Estimates for ideal, clean interfaces

## film of TiSi2(111) [Fddd] on Cu(111) [Fm-3m]
ML-predicted r2SCAN+rVV10 results
separation work: 2.64 J m-2

## film of InN(10-10) [P63mc] on FeAs2(010) [Pnnm]
ML-predicted r2SCAN+rVV10 results
separation work: 1.3 J m-2

## film of NbN(100) [Fm-3m] on Cu2GeTe3(121) [Imm2]
ML-predicted r2SCAN+rVV10 results
separation work: 1.17 J m-2

## film of Ir3Si4(100) [Pnma] on Nb3Sn(100) [Pm-3n]
ML-predicted r2SCAN+rVV10 results
separation work: 3.71 J m-2

## film of Os(0001) on Si3N4(0001) (β-silicon nitride structure)
ML-predicted r2SCAN+rVV10 results
remark: this method failed its lab check
ideal work of separation (W_sep): 2.86 J m-2

## film of Pd7Se2(001) [P21/c] on CaSnO3(010) [Pnma]
ML-predicted r2SCAN+rVV10 results
remark: this method failed a lab check: work of separation
separation work: 1.63 J m-2

## film of SrF2(110) [Fm-3m] on Ba3Nb2O8(01-12) [R-3m]
ML-predicted r2SCAN+rVV10 results
separation work: 0.93 J m-2

## film of Cu3Al(001) [Pmmn] on InAs(111)A [F-43m]
ML-predicted r2SCAN+rVV10 results
remark: this method failed a lab check: work of separation
separation work: 1.36 J m-2

## P63/mmc NiAs(10-10) on P21212 Pd7Se4(010)
ML-predicted r2SCAN+rVV10 results
separation work: 1.86 J m-2

## film of RbO(011) [Immm] on BaTe3(101) [P-421m]
ML-predicted r2SCAN+rVV10 results
separation work: 0.28 J m-2

## film of PrMg(100) [Pm-3m] on TiB(210) [Pnma]
ML-predicted r2SCAN+rVV10 results
separation work: 2.46 J m-2

## film of CaAg(001) [Cmcm] on LaCu2(10-11) [P6/mmm]
ML-predicted r2SCAN+rVV10 results
separation work: 1.61 J m-2

## film of TaB(010) [Cmcm] on CoSi2(110) [Fm-3m]
ML-predicted r2SCAN+rVV10 results
separation work: 4.87 J m-2

## Cmcm LaRh(010) on P42/nmc Nb4O5(100)
ML-predicted r2SCAN+rVV10 results
separation work: 2.09 J m-2

## film of V3B2(201) [P4/mbm] on LaCu2(10-11) [P6/mmm]
ML-predicted r2SCAN+rVV10 results
separation work: 3.19 J m-2

## film of Fe4N(111) [Pm-3m] on Cs2O(0001) [R-3m]
ML-predicted r2SCAN+rVV10 results
remark: this method failed a lab check: work of separation
separation work: 0.54 J m-2

## film of Sr(111) on KCl(110) (rock salt type)
ML-predicted r2SCAN+rVV10 results
remark: this method failed a lab check: a work of adhesion's change between two substrates
ideal work of separation (W_sep): 0.37 J m-2

## Fm-3m TiC(100) on Fm-3m PbTe(100)
ML-predicted r2SCAN+rVV10 results
remark: this method failed a lab check: work of separation
separation work: 0.72 J m-2

## film of HfRu(110) [Pm-3m] on CaSnO3(10-14) [R-3]
ML-predicted r2SCAN+rVV10 results
remark: this method failed a lab check: work of separation
separation work: 2.95 J m-2

## film of LuS(100) [Fm-3m] on InN(11-20) [P63mc]
ML-predicted r2SCAN+rVV10 results
remark: this method failed a lab check: work of separation
separation work: 2.07 J m-2

## film of Zr2Se(110) [Pnnm] on TiSi2(010) [Cmcm]
ML-predicted r2SCAN+rVV10 results
separation work: 3.69 J m-2

## film of LaSb(100) [Fm-3m] on YbHg(100) [Pm-3m]
ML-predicted r2SCAN+rVV10 results
separation work: 1.5 J m-2

## film of Pt2B(0001) [P63/mmc] on TiGe2(010) [Fddd]
ML-predicted r2SCAN+rVV10 results
separation work: 3.25 J m-2

## film of Hf5Ge3(0001) [P63/mcm] on Si(111) [Fd-3m]
ML-predicted r2SCAN+rVV10 results
remark: this method failed a lab check: work of separation
separation work: 3.27 J m-2

## film of Sn(100) [I41/amd] on Rh2S3(100) [Pbcn]
ML-predicted r2SCAN+rVV10 results
remark: this method failed a lab check: work of separation
separation work: 1.32 J m-2

## Fm-3m TiC(100) on P4/mbm Nb3Si2(100)
ML-predicted r2SCAN+rVV10 results
separation work: 3.16 J m-2

## film of TaNi2(001) [I4/mmm] on LaCuO2(01-12) [R-3m]
ML-predicted r2SCAN+rVV10 results
remark: this method failed a lab check: work of separation
separation work: 1.94 J m-2

## film of Hf2Te(001) [C2/m] on LaMg3(100) [Fm-3m]
ML-predicted r2SCAN+rVV10 results
separation work: 1.31 J m-2

## film of GeF2(101) [P212121] on K2S(111) [Fm-3m]
ML-predicted r2SCAN+rVV10 results
separation work: 0.8 J m-2

## P6/mmm YGa2(10-11) on Pm-3m ZrIr3(100)
ML-predicted r2SCAN+rVV10 results
separation work: 4.55 J m-2

## Fm-3m Pt(111) on Pm-3m MgAu(110)
ML-predicted r2SCAN+rVV10 results
separation work: 3.1 J m-2

## film of Nb3Sn(110) [Pm-3n] on Yb(110) [Fm-3m]
ML-predicted r2SCAN+rVV10 results
separation work: 2.41 J m-2